Surrogate-model predictions

| Compound | Space group | Case | Method | Remark | Result |
|---|---|---|---|---|---|
| polar orthorhombic HfO2 | - | Mn_i interstitial beside Lu replacing a Hf atom | ML-HSE06 | shallow levels aren't counted | transition level above valence band (-2/-3) 5.71 eV |
| c-Si | - | Te on Si's site next to interstitial Be | ML-predicted HSE06 | - | complex binding energy, Te_Si(0) + Be_i(0) → Te_Si–Be_i(0) 0.77 eV |
| zinc-blende GaAs | F-43m | nearest-neighbor pair of Si in place of one Ga atom and K on the Ga site | ML-estimated HSE06 | - | charge-conserving binding energy for K_Ga(-2) + Si_Ga(+1) → K_Ga–Si_Ga(-1) 0.76 eV |
| SiC | P63mc | Ca in interstitial configuration, q = +2, 4H | ML-predicted HSE06 | - | kinetic barrier to long-range diffusion 2.49 eV |
| corundum (Al2O3) | - | arsenic atom occupying an oxygen site paired with a tellurium atom occupying an oxygen site | ML-estimated HSE06 | shallow levels aren't counted | E(+4/+3) − E_VBM 0.84 eV |
| HfZrO4 | Pc | nearest-neighbor pair of Ti replacing a Hf atom and a Ba atom occupying a Zr site, an ordered alloy | ML-estimated HSE06 | - | binding energy of the complex formed via Ba_Zr(+1) + Ti_Hf(0) → Ba_Zr–Ti_Hf(+1) 0.8 eV |
| baddeleyite (ZrO2) | - | Ag on Zr's site next to interstitial Co | ML-estimated HSE06 | shallow levels aren't counted | E(+3/+2) − E_VBM 0.22 eV |
| bixbyite In2O3 | - | 1NN complex of a single Sn atom replacing In with a single Fe atom replacing In | estimated HSE06 | - | binding energy (positive if they attract) (Fe_In(-1) + Sn_In(+1) → Fe_In–Sn_In(0)) 0.36 eV |
| zinc-blende ZnTe | - | La at a Zn site beside a Cl_Te substitution | ML-estimated HSE06 | - | energy gain upon Cl_Te(-1) + La_Zn(+1) → Cl_Te–La_Zn(0) 1.02 eV |
| MgO | Fm-3m | migration of interstitial Ar, rock-salt, charge -2 | ML-estimated r2SCAN | - | diffusion barrier 1.36 eV |
| beta-Si3N4 | - | iron atom at an interstitial site beside carbon replacing a silicon atom | estimated HSE06 | shallow levels aren't counted | (-1/-2) level measured from the valence band maximum 4.53 eV |
| diamond-cubic Ge | Fd-3m | interstitial O atom paired with an extra Li atom between lattice sites at nearest-neighbour distance | ML-estimated HSE06 | - | fixed-charge binding energy for Li_i(+1) + O_i(0) → Li_i–O_i(+1) 0.38 eV |
| α-quartz SiO2 | - | extra Cu atom between lattice sites immediately neighbouring Ga occupying one O site | estimated HSE06 | - | binding energy (positive if they attract) (Fermi level at mid-gap) 1.97 eV |
| wurtzite AlN | - | barium in place of one aluminum atom next to a Ca_Al substitution | ML-estimated HSE06 | shallow levels aren't counted | energy of the 0/-1 transition below the conduction band bottom 4.18 eV |
| litharge-type SnO | - | Y replacing a Sn atom beside Si substituting for O | estimated HSE06 | - | energy lowering upon pairing, Si_O(0) + Y_Sn(+1) → Si_O–Y_Sn(+1) 0.16 eV |
| bixbyite Y2O3 | - | Al_Y substitutional defect next to interstitial Ni | ML-predicted HSE06 | shallow levels aren't counted | thermodynamic +1/0 level above the valence band 3.21 eV |